ML estimates for known or invented materials (not calculations)

With ML-DFT-r2SCAN, we obtain for DyRh2B2Ac (I4/mmm) a luminous transmittance T_lum for a 10 nm thin film of 31.0 %.
With ML-DFT-r2SCAN, we obtain for AgSn2Pt2Au (Cmcm) a luminous transmittance T_lum for a 10 nm thin film of 26.2 %.